Machine-learning estimates, not calculations

Within ML-r2SCAN+rVV10, tetragonal Cu2CdSiTe4(001) with a hexagonal WC(10-10) overlayer (remark: this method failed a lab check: work of separation) is found to have an ideal work of separation of 1.04 J m⁻².
Within ML-r2SCAN+rVV10, orthorhombic Ca2SnO4(101) with a cubic Ca(110) overlayer (remark: this method failed a lab check: work of separation) is found to have an ideal work of separation of 1.86 J m⁻².
Within ML-r2SCAN+rVV10, the Ru(0001)/anti-CdI2-type Nb2C(01−12) interface (remark: this method has passed no lab check, and failed one on pairs that react) is found to have an ideal work of separation of 4.32 J m⁻².
cubic ScAuSn(100) with an AlB2-type YSi2(10-10) overlayer was studied in ML-r2SCAN+rVV10 (remark: this method failed a lab check: work of separation), where its ideal work of separation equals 1.9 J m⁻².
Within ML-r2SCAN+rVV10, fcc Ni(100) with a rhombohedral PtTe(0001) overlayer is found to have an ideal work of separation of 2.25 J m⁻².
Within ML-r2SCAN+rVV10, the Pd(111)/ζ-Fe2N-type V2C(110) interface (remark: this method has passed no lab check, and failed one on pairs that react) is found to have an ideal work of separation of 4.48 J m⁻².
Pm-3m CuAu3(111) on Fm-3m HoAs(100) was studied in ML-r2SCAN+rVV10, where its ideal work of separation equals 1.63 J m⁻².
tetragonal NbP(001) with a tetragonal Hf2Si(001) overlayer was studied in ML-r2SCAN+rVV10, where its ideal work of separation equals 4.85 J m⁻².
Within ML-r2SCAN+rVV10, β-K2SO4(001) with a tetragonal CoPt(001) overlayer (remark: this method failed a lab check: work of separation) is found to have an ideal work of separation of 0.16 J m⁻².
Within ML-r2SCAN+rVV10, P-3m1 Ti2O(01-11) on I-4 ZnIn2Se4(001) (remark: this method failed a lab check: work of separation) is found to have an ideal work of separation of 2.19 J m⁻².
fcc Rh(100) with a cubic ZrIr3(111) overlayer was studied in ML-r2SCAN+rVV10, where its ideal work of separation equals 5.16 J m⁻².
Within ML-r2SCAN+rVV10, spinel ZnRh2O4(110) with an orthorhombic LaYO3(001) overlayer is found to have an ideal work of separation of 2.77 J m⁻².
Within ML-r2SCAN+rVV10, hexagonal YGa2(0001) with a cubic ThN(111) overlayer is found to have an ideal work of separation of 2.93 J m⁻².
Within ML-r2SCAN+rVV10, P6322 Ni3N(11-21) on P-3m1 CaMg2N2(0001) (remark: this method failed a lab check: work of separation) is found to have an ideal work of separation of 1.56 J m⁻².
rock-salt GdSb(100) with a rutile IrO2(100) overlayer was studied in ML-r2SCAN+rVV10, where its ideal work of separation equals 3.24 J m⁻².
rhombohedral KLaS2(10-14) with a rock-salt MgO(100) overlayer was studied in ML-r2SCAN+rVV10, where its ideal work of separation equals 0.4 J m⁻².
antifluorite K2Te(111) with a rhombohedral MnTiO3(01-12) overlayer was studied in ML-r2SCAN+rVV10, where its ideal work of separation equals 0.46 J m⁻².
orthorhombic ZrSi(111) with a body-centered tetragonal In(001) overlayer was studied in ML-r2SCAN+rVV10, where its ideal work of separation equals 1.52 J m⁻².
Within ML-r2SCAN+rVV10, Fdd2 Ba3P4(010) on Pmn21 Cu2CdSiS4(010) is found to have an ideal work of separation of 0.69 J m⁻².
rhombohedral KLaTe2(11-20) with a hexagonal MoS2(0001) overlayer was studied in ML-r2SCAN+rVV10, where its ideal work of separation equals 0.31 J m⁻².
orthorhombic Sr3P4(010) with a monoclinic YTaO4(010) overlayer was studied in ML-r2SCAN+rVV10, where its ideal work of separation equals 0.92 J m⁻².
Within ML-r2SCAN+rVV10, Pnnm Zr2Se(010) on Fm-3m Rb2TeCl6(111) (remark: this method failed a lab check: work of separation) is found to have an ideal work of separation of 1.78 J m⁻².
Within ML-r2SCAN+rVV10, orthorhombic Si2N2O(100) with a hexagonal LiPd(0001) overlayer (remark: this method failed a lab check: work of separation) is found to have an ideal work of separation of 3.65 J m⁻².
CaCu5-type ThIr5(10-10) with a tetragonal BaNb4O6(100) overlayer was studied in ML-r2SCAN+rVV10, where its ideal work of separation equals 3.74 J m⁻².
tetragonal ZnCN2(110) with a L10 NbIr(100) overlayer was studied in ML-r2SCAN+rVV10 (remark: this method failed a lab check: work of separation), where its ideal work of separation equals 1.59 J m⁻².
Within ML-r2SCAN+rVV10, trigonal IrGe4(0001) with a hexagonal Nb2GaC(0001) overlayer is found to have an ideal work of separation of 4.12 J m⁻².
Within ML-r2SCAN+rVV10, α-Ga(111) with a NaTl-type LiGa(110) overlayer is found to have an ideal work of separation of 1.51 J m⁻².
Within ML-r2SCAN+rVV10, P21/c Ba2Bi2O5(100) on Pmc21 AlGaN2(110) [wurtzite (10-10)] is found to have an ideal work of separation of 0.95 J m⁻².
Within ML-r2SCAN+rVV10, tetragonal AlInAs2(001) [zincblende (100)] with a spinel Co3O4(100) overlayer is found to have an ideal work of separation of 2.05 J m⁻².
Within ML-r2SCAN+rVV10, cubic SrTiO3(110) with a tetragonal Zr3Te(110) overlayer (remark: this method failed a lab check: work of separation) is found to have an ideal work of separation of 2.5 J m⁻².
R-3m KLaO2(10-14) on P4/nmm SrTiN2(001) was studied in ML-r2SCAN+rVV10, where its ideal work of separation equals 1.51 J m⁻².
cubic YZn(110) with a bcc W(100) overlayer was studied in ML-r2SCAN+rVV10, where its ideal work of separation equals 3.84 J m⁻².